Estimates for ideal, clean interfaces

I4/mmm ZrH2(112) on Fm-3m Co2FeAl(110) by ML-predicted r2SCAN+rVV10 -> W_sep 2.76 J/m^2
orthorhombic V2B3(010) on top of rhombohedral NaBiO3(0001) by ML-predicted r2SCAN+rVV10 (remark: this method failed a lab check: work of separation) -> W_sep 5.52 J/m^2